# Estimates from a network trained on simulations (not calculations)

crystal	symmetry	system	functional	remark	(+/0) defect level above the top of the valence band [eV]
Li2CN2	I4/mmm	Li-site Ca (Ca_Li)	ML-HSE06 hybrid DFT	further charges may be stable	4.14
ErMoO4Cl	C2/m	Se on Cl's site	ML-r²SCAN with HSE06 band edges	further charges may be stable; 4f levels left out	2.11
Ge4Se9	Pca2_1	Se-site Sb (Sb_Se)	ML-HSE06 hybrid DFT	further charges may be stable	0.89
TiSnTe4	Cmc2_1	Te-site F (F_Te)	ML-HSE06 hybrid DFT	further charges may be stable	0.42
Zn3BeSe4	P-43m	Se-on-Zn antisite (Se_Zn)	ML-r²SCAN with HSE06 band edges	further charges may be stable	0.67
ScNbO4	Pnc2	O-site Cl (Cl_O)	ML-r²SCAN with HSE06 band edges	further charges may be stable	4.10
braggite (PdPt3S4)	-	vacancy on the Pt sublattice (V_Pt)	ML-HSE06 hybrid DFT	further charges may be stable	0.28
Tb3CuSiSe7	P6_3	Cu-site Mg (Mg_Cu)	ML-HSE06 hybrid DFT	further charges may be stable; 4f levels left out	2.34
SrSiN2	Cmce	Si on N's site	ML-r²SCAN with HSE06 band edges	further charges may be stable	1.17
Na2MgSiSe4	Pmn2_1	Mg-site Li (Li_Mg)	ML-HSE06 hybrid DFT	further charges may be stable	0.33
V2O3(SeO4)2	C2/c	Cl on O's site	ML-r²SCAN with HSE06 band edges	further charges may be stable	2.33
ScAlAs2	P-4m2	Sc-site Zr (Zr_Sc)	ML-r²SCAN with HSE06 band edges	further charges may be stable	1.60
KErO2	R-3m	Er-site Cr (Cr_Er)	ML-r²SCAN with HSE06 band edges	further charges may be stable; 4f levels left out	1.65
KBi2AgSe4	Cmc2_1	K-site La (La_K)	ML-r²SCAN with HSE06 band edges	further charges may be stable	1.20
ZnSnAs2	I-42d	Zn vacancy	ML-r²SCAN+rVV10 with HSE06 band edges	further charges may be stable	0.20
Li6RuH8	Fm-3m	Te on H's site	ML-r²SCAN with HSE06 band edges	further charges may be stable	1.86
grossular (Ca3Al2Si3O12)	-	Al-site Mg (Mg_Al)	ML-HSE06 hybrid DFT	further charges may be stable	0.37
Ca4Al2Si2O11	C2	Nb on Si's site	ML-r²SCAN with HSE06 band edges	further charges may be stable	4.12
AuAsO4	C2/c	As-site S (S_As)	ML-r²SCAN with HSE06 band edges	further charges may be stable	2.39
Sr2Bi2O7	Imma	Bi-site Pb (Pb_Bi)	ML-HSE06 hybrid DFT	further charges may be stable	0.57
La2AgScTe5	Cmc21	Te on Ag's site	ML-HSE06 hybrid DFT	further charges may be stable	0.63
SrCaP2	P-62m	P-site C (C_P)	ML-r²SCAN+rVV10 with HSE06 band edges	further charges may be stable	0.51
Si3N4	Fd-3m	N-site P (P_N)	ML-DD-RSH-CAM	further charges may be stable	1.82
KLaSn3Se5	R3m	La-on-Se antisite (La_Se)	ML-HSE06 hybrid DFT	further charges may be stable	0.84
Ba4SbAsO	I4mm	Ba-site Ho (Ho_Ba)	ML-HSE06 hybrid DFT	further charges may be stable; 4f levels left out	1.31
Ba2GeS2Se2	P2_1/m	vacancy on the S sublattice (V_S)	ML-HSE06 hybrid DFT	further charges may be stable	0.75
BiSiPdSe3	P212121	Pd on Si's site	ML-DD-RSH-CAM	further charges may be stable	0.32
Al5As3S3	Pmm2	Ag on Al's site	ML-r²SCAN with HSE06 band edges	further charges may be stable	0.28
Zn2SeS	R3m	Al on Zn's site	ML-HSE06 hybrid DFT	further charges may be stable	2.61
BaSe	Fm-3m	Ba-site Y (Y_Ba)	ML-HSE06 hybrid DFT	further charges may be stable	2.80
AlSb	P63mc	Ti on Al's site	ML-r²SCAN+rVV10 with HSE06 band edges	further charges may be stable	0.21
Sr2TcO4	I4/mmm	W on Tc's site	ML-HSE06 hybrid DFT	further charges may be stable	2.23